Surrogate-model predictions

We ran ML-estimated r²SCAN+rVV10 on GeO$_{2}$(110) (P4$_{2}$/mnm) on top of CrSi$_{2}$(10$\bar{1}$0) (P6$_{2}$22) and found that its work of separation is 2.17 J/m².

When NbIr$_{3}$(100) (Pm$\bar{3}$m) on top of YP(100) (Fm$\bar{3}$m) is calculated with ML-estimated r²SCAN+rVV10, the work of separation is 3.89 J/m².

When C(111) (Fd$\bar{3}$m) on top of YPtSb(110) (F$\bar{4}$3m) is calculated with ML-estimated r²SCAN+rVV10, the work of separation is 3.32 J/m².

When TiAl$_{3}$(001) (I4/mmm) on top of SrHfO$_{3}$(010) (Pnma) is calculated with ML-estimated r²SCAN+rVV10 (remark: this method failed a lab check: work of separation), the work of separation is 1.63 J/m².

When Ba$_{2}$Nb$_{5}$O$_{9}$(001) (P4/mmm) on top of PbTe(100) (Fm$\bar{3}$m) is calculated with ML-estimated r²SCAN+rVV10 (remark: this method failed a lab check: work of separation), the work of separation is 0.79 J/m².

We ran ML-estimated r²SCAN+rVV10 on SrMg(110) (Pm$\bar{3}$m) on top of MgO(100) (Fm$\bar{3}$m) (remark: this method failed a lab check: work of separation) and found that its work of separation is 0.44 J/m².

When Li(110) (Im$\bar{3}$m) on top of BN(111)A (F$\bar{4}$3m) is calculated with ML-estimated r²SCAN+rVV10 (remark: this method failed a lab check: work of separation), the work of separation is 2.27 J/m².

When NbSe$_{2}$(0001) (P6$_{3}$/mmc) on top of Te$_{4}$O$_{9}$(0001) (R$\bar{3}$) is calculated with ML-estimated r²SCAN+rVV10 (remark: this method failed a lab check: work of separation), the work of separation is 0.29 J/m².

We ran ML-estimated r²SCAN+rVV10 on SrTl(111) (Pm$\bar{3}$m) on top of Hf$_{3}$Ge$_{2}$(110) (P4/mbm) and found that its work of separation is 2.33 J/m².

We ran ML-estimated r²SCAN+rVV10 on ZnO$_{2}$H$_{2}$(101) (P2$_{1}$2$_{1}$2$_{1}$) on top of SrSe(100) (Fm$\bar{3}$m) and found that its work of separation is 0.51 J/m².

We ran ML-estimated r²SCAN+rVV10 on CuInSe$_{2}$(103) (I$\bar{4}$2d) on top of CaSnF$_{6}$(01$\bar{1}$2) (R$\bar{3}$) and found that its work of separation is 0.44 J/m².

When LaH$_{2}$(111) (Fm$\bar{3}$m) on top of MnIr(112) (P4/mmm) is calculated with ML-estimated r²SCAN+rVV10, the work of separation is 2.42 J/m².